Estimates for ideal, clean interfaces

fcc palladium(111) on a cubic magnesium aluminate (100) substrate
functional: estimated r2SCAN+rVV10
remark: this method failed a lab check: work of separation
ideal work of separation: 1.39 J m-2

hexagonal titanium(10-11) on a FeB-type zirconium monogermanide (010) substrate
functional: estimated r2SCAN+rVV10
ideal work of separation: 3.61 J m-2

tetragonal dicobalt boride (110) on a trigonal lanthanum oxysulfide (0001) substrate
functional: estimated r2SCAN+rVV10
remark: this method failed a lab check: work of separation
ideal work of separation: 2.08 J m-2

Fm-3m TaC(100) on P42/mnm Ti2N(210)
functional: estimated r2SCAN+rVV10
ideal work of separation: 3.35 J m-2

Fm-3m Au(111) on C2/m CuAl(11-2)
functional: estimated r2SCAN+rVV10
ideal work of separation: 2.68 J m-2

pyrite-type copper disulfide (100) on a fcc rhodium(100) substrate
functional: estimated r2SCAN+rVV10
ideal work of separation: 2.77 J m-2

cubic LaPb3(110) on a trigonal lanthanum oxide (0001) substrate
functional: estimated r2SCAN+rVV10
remark: this method failed a lab check: work of separation
ideal work of separation: 1.04 J m-2

NaCl-type neodymium monotelluride (100) on a tetragonal MnIr(101) substrate
functional: estimated r2SCAN+rVV10
ideal work of separation: 2.29 J m-2

cubic TmAu(110) on an orthorhombic dicobalt silicide (001) substrate
functional: estimated r2SCAN+rVV10
ideal work of separation: 3.52 J m-2

MAX-phase Ti2GaN(0001) on an orthorhombic beryllium silicon nitride (010) substrate
functional: estimated r2SCAN+rVV10
remark: this method failed a lab check: work of separation
ideal work of separation: 3.46 J m-2

TaN-terminated ε-TaN-type tantalum nitride (0001) covered by cerium(111)
functional: estimated r2SCAN+rVV10
remark: this method has passed no lab check, and failed one on pairs that react
ideal work of separation: 3.71 J m-2

tetragonal dizirconium silicide (001) on a cubic LuPd(110) substrate
functional: estimated r2SCAN+rVV10
ideal work of separation: 2.76 J m-2

trigonal Hf2N2S(0001) on a β-PbF2(111) substrate
functional: estimated r2SCAN+rVV10
ideal work of separation: 0.9 J m-2

Immm V3B4(001) on Pm-3n Mo3Si(100)
functional: estimated r2SCAN+rVV10
ideal work of separation: 4.75 J m-2

cubic dititanium carbide (111) on an α-GaGeTe(0001) substrate
functional: estimated r2SCAN+rVV10
remark: this method failed a lab check: work of separation
ideal work of separation: 2.09 J m-2

nickel monosilicide (011) covered by cobalt(0001)
functional: estimated r2SCAN+rVV10
remark: this method has passed no lab check, and failed one on pairs that react
ideal work of separation: 3.53 J m-2